# Predictions of a model fitted to DFT for possibly hypothetical materials

ML-r2SCAN+rVV10 with HSE06 band edges predicts that Au (001) on a Sn-terminated CaSnO$_3$ (010) (orthorhombic perovskite type) substrate has an n-type barrier height of 1.85 eV. ML-r2SCAN+rVV10 with HSE06 band edges predicts that Fe (110) on a C (110) (diamond structure) substrate has an n-type barrier height of 4.03 eV.